Neural-network predictions for known or invented materials

Q: What does ML-r2SCAN+rVV10 give for the (101) surface of AuRuTe₄ (I4/mmm)?
A: The surface energy is 0.61 J/m2.

Q: What does ML-r2SCAN+U and HSE06 give for Ba₂F₅ (P4)?
A: The static dielectric constant ε_0 is 12.4.

Q: What does ML-r2SCAN with HSE06 band edges give for an Ag-on-Zn antisite (Ag_{Zn}) in Ag₂ZnTiS₄ (I4̄) (remark: further charges may be stable)?
A: The transition level ε(0/1-) measured from the VBM is 0.55 eV.

Q: What does ML-DFT-r2SCAN give for the (100) surface of YAgS₂ (P2₁2₁2₁) (from the bulk band edges)?
A: The ionization energy is 5.94 eV.

Task: estimate the ML-r2SCAN with HSE06 band edges result for ScAs on a ZnTe(110) substrate (remark: this method failed a lab check).
Answer: E_c − E_F at the interface 1.01 eV

Q: What does ML-r2SCAN with HSE06 band edges give for interstitial Se in K2Dy4Cu4Se9 (C2/m) (in the growth that favours it most) (remark: further charges may be stable)?
A: The formation energy for E_F in the middle of the band gap is 1.69 eV.

Q: What does ML-RPBE give for the (001) surface of Ga₁₂Ni₁₂Ge₄IrPt₃ (Pm)?
A: The H adsorption energy (RPBE) is -0.29 eV.

Q: What does ML-DFT-r2SCAN give for HfAu₂Al₈ (Immm)?
A: The formation energy per atom is -0.28 eV/atom.

Q: What does ML-DFT-r2SCAN give for melt-quenched amorphous aluminum calcium oxynitride (Al₀.₉₅Ca₀.₀₅O₁.₂₂₅N₀.₁₆₇) (remark: a learned potential made the glass)?
A: The ε(0) is 9.0.

Q: What does ML-HSE06 on a learned potential's paths give for F vacancy (V_{F}) diffusion in RbThSn₄S₃F₇ (Pnma) (ion charge: -1, path: the easiest)?
A: The migration barrier E_m is 0.41 eV.

Q: What does ML-r2SCAN+rVV10 give for Al₂(GeN₂)₃ (R3̄c)?
A: The incompressibility is 200 GPa.

Task: estimate the ML-DFT-r2SCAN result for Zn2YNbO6 (R3m).
Answer: conduction-band effective mass 1.51 m_e

Q: What does ML-DFT-PBEsol give for MgTl₇Nb₈F₄₈ (R3̄)?
A: The predicted VBM–CBM gap is 0.00 eV.

Q: What does ML-r2SCAN+rVV10 with HSE06 band edges give for a cubic Rb₃AuO(100)/cubic BaSnO₃(100) stack?
A: The VBO (Rb₃AuO relative to BaSnO₃) is 1.63 eV.

Q: What does ML-r2SCAN+rVV10 with HSE06 band edges give for an orthorhombic Ge₂ON₂(110)/cubic La₂O₃(110) stack?
A: The VBO (Ge₂ON₂ relative to La₂O₃) is -0.08 eV.

Q: What does ML-DFT-r2SCAN give for Sc₃CuSnS₇ (P6₃)?
A: The m_h* is 1.29 m_e.

Q: What does ML-r2SCAN+rVV10 give for a neutral Cd vacancy in CdIn2Se4 (P-42m) (Cd-rich)?
A: The formation energy E_f is 3.35 eV.

Task: estimate the ML-DFT-PBEsol result for the (112) surface of ZrVN (I-4m2).
Answer: surface energy 2.33 J/m2

Task: estimate the ML-DFT-r2SCAN result for CuGe12Si16P3 (P1).
Answer: conduction-band effective mass 0.34 m_e

Q: What does ML-DFT-HSE06 give for KAlTe2 (I4/mcm)?
A: The predicted VBM–CBM gap is 2.44 eV.

Q: What does ML-DFT-r2SCAN give for Ir3Zn on amorphous Al2O3 (remark: a learned potential made the glass; this method failed a lab check)?
A: The WF_eff is 4.54 eV.

Task: estimate the ML-DFT-r2SCAN result for Mg₂ZnGa (I4/mcm).
Answer: shear modulus of elasticity 23.0 GPa

Task: estimate the ML model of a dielectric-dependent hybrid with spin–orbit coupling result for NaTaO3/CaTiO3 on SrSnO3(001) (remark: this method failed a lab check).
Answer: VBO (NaTaO₃ relative to CaTiO₃) -0.19 eV

Q: What does ML-DFT-r2SCAN give for the (061) surface of Fe₃Co₂Cu₂ (Cmmm)?
A: The work function Φ is 4.79 eV.

Task: estimate the ML-DFT-HSE06 result for a C-on-Bi substitution (C_{Bi}) in half-Heusler HoPdBi (remark: further charges may be stable; 4f levels left out).
Answer: transition level ε(0/1-) measured from the VBM 0.00 eV

Task: estimate the ML-DFT-r2SCAN result for the (110) surface of VRuPd₂ (I4/mmm).
Answer: work function Φ 4.44 eV

Task: estimate the ML-r2SCAN+rVV10 with HSE06 band edges result for a 1T-TaS₂ contact to single-layer WSe₂ (remark: this method failed a lab check).
Answer: E_c − E_F at the interface 1.54 eV

Task: estimate the ML model of the study of a defect (r2SCAN+rVV10, against HSE06's band edges) result for an As-on-Se substitution (As_{Se}) in ordered GeSe₀.₂₅S₀.₇₅ (P1̄) (remark: further charges may be stable).
Answer: E_form (mid-gap Fermi level, growth conditions favoring the defect) 0.41 eV

Task: estimate the ML-r2SCAN+rVV10 result for C₁₁H₁₇Br₂InCl₄OS (P1̄).
Answer: m_h* 9.4 m_e

Task: estimate the ML-r2SCAN+rVV10 result for Mg₂ZrRh₂Pb₈S₁₅ (C2/m).
Answer: predicted VBM–CBM gap 0.63 eV

Q: What does ML-DFT-r2SCAN give for Sr₉Y₃Te₂As₆ (P4/mmm) (remark: without LO-TO splitting)?
A: The highest optical phonon frequency at Γ is 207 1/cm.

Task: estimate the ML-r2SCAN+rVV10 result for the (110) surface of Cs₃P (Fm3̄m) (from the bulk band edges).
Answer: ionization energy 1.91 eV